Machine-learning estimates, not calculations

- cubic FeRh(110) grown on cubic RbI(110): estimated r2SCAN+rVV10 (remark: this method failed a lab check: work of separation) work of separation 0.52 J/m²
- hexagonal NbN(10-12) grown on tetragonal Zr2Si(101): estimated r2SCAN+rVV10 work of separation 3.95 J/m²
- tetragonal Sr3Ti2O7(001) grown on trigonal ZrSe2(0001): estimated r2SCAN+rVV10 work of separation 0.45 J/m²
- cubic HfO2(111) grown on orthorhombic BaCl2(001): estimated r2SCAN+rVV10 work of separation 0.47 J/m²
- B2 PrMg(100) grown on tetragonal BaMoO4(001): estimated r2SCAN+rVV10 (remark: this method failed a lab check: work of separation) work of separation 2.32 J/m²
- I4/mmm In(101) on P42/mnm CrO2(101): estimated r2SCAN+rVV10 work of separation 1.25 J/m²
- cementite-type Cr3C(011) grown on hexagonal GaN(10-10): estimated r2SCAN+rVV10 (remark: this method failed a lab check: work of separation) work of separation 3.21 J/m²
- cubic TbHg(110) grown on cubic Si(100): estimated r2SCAN+rVV10 (remark: this method failed a lab check: work of separation) work of separation 2.25 J/m²
- Fm-3m ZrO2(111) on Pnma LaAsTe(101): estimated r2SCAN+rVV10 work of separation 0.64 J/m²
- W(110)/HfO2(111) (baddeleyite structure): estimated r2SCAN+rVV10 (remark: this method failed a lab check: a work of adhesion's change between two substrates) work of separation 1.96 J/m²
- rhombohedral KLaTe2(01-12) grown on tetragonal CuGaS2(101): estimated r2SCAN+rVV10 work of separation 0.73 J/m²
- hexagonal Hf(0001) grown on PbFCl-type LaSF(001): estimated r2SCAN+rVV10 (remark: this method failed a lab check: work of separation) work of separation 2.08 J/m²
- Im-3m Nb(111) on P63/mmc Sr(0001): estimated r2SCAN+rVV10 work of separation 1.82 J/m²
- P63mc BeO(11-20) on F-43m ScPtSb(110): estimated r2SCAN+rVV10 work of separation 0.5 J/m²
- B2 PrMg(110) grown on tetragonal Ti5Se4(100): estimated r2SCAN+rVV10 work of separation 1.19 J/m²
- Pm-3m VIr3(110) on R-3m Sb(0001): estimated r2SCAN+rVV10 work of separation 2.65 J/m²
- rhombohedral NaErS2(10-14) grown on orthorhombic AlInN2(010) [wurtzite (10-10)]: estimated r2SCAN+rVV10 work of separation 0.98 J/m²
- AuCu3-type TmIn3(111) grown on hexagonal ZnS(10-10): estimated r2SCAN+rVV10 (remark: this method failed a lab check: work of separation) work of separation 0.96 J/m²
- Pnma Ni2Ge(001) on P6/mmm ZrB2(10-11): estimated r2SCAN+rVV10 work of separation 4.09 J/m²
- Pmmn Cu3Al(001) on P-3m1 Cs2PtC2(10-10): estimated r2SCAN+rVV10 (remark: this method failed a lab check: work of separation) work of separation 0.64 J/m²
- α-Pa(110) grown on tetragonal CuInS2(101): estimated r2SCAN+rVV10 (remark: this method failed a lab check: work of separation) work of separation 2.79 J/m²
- α-Pt2Si(112) grown on bcc V(100): estimated r2SCAN+rVV10 work of separation 4.37 J/m²
- cubic Pd3Sn(100) grown on hexagonal Hf(0001): estimated r2SCAN+rVV10 work of separation 5.18 J/m²
- orthorhombic YF3(101) grown on trigonal Nd2O2S(0001): estimated r2SCAN+rVV10 work of separation 1.08 J/m²